Crystal & Symmetry & System & Method & Remark & Result \\
\hline
Y4O4Se3 & No. 38 & - & ML-r2SCAN meta-GGA & - & r2SCAN electronic dielectric constant 7.9 \\
SeZnSnS & No. 160 & - & ML-r2SCAN meta-GGA & - & isotope-pure κph at room temperature, averaged over directions (BTE, r2SCAN) 4 W m⁻¹ K⁻¹ \\
titanium monoselenide on a silicon(110) substrate & - & - & ML-r2SCAN with HSE06 band edges & this method failed a lab check & Schottky barrier to the conduction band 0.5 eV \\
Nb4N5 on a diamond(111) substrate & - & - & ML-r2SCAN with HSE06 band edges & this method failed a lab check & Schottky barrier to the conduction band 4.2 eV \\
Al3CsAs2S2(001) & No. 119 & - & ML-r2SCAN+rVV10 & - & valence band maximum below the vacuum level 1.7 eV \\
InPdMg & No. 189 & - & ML-r2SCAN meta-GGA & - & orientation-averaged linear expansion coefficient α(300 K) 17 10⁻⁶/K \\
SnPd2Ba2 & No. 71 & - & ML-r2SCAN meta-GGA & - & predicted band gap Eg 0.0 eV \\
Mg5TiN6 & C2/m & Mg and Ti on each other's sites, charge: 0 & ML-r2SCAN meta-GGA & - & energy cost of swapping two nearby atoms 0.0 eV \\